Within ML-r2SCAN+rVV10, a neutral Ag vacancy in AgCd2InS4 [I-4c2] (Ag-rich) is found to have a ΔEf of 1.3 eV.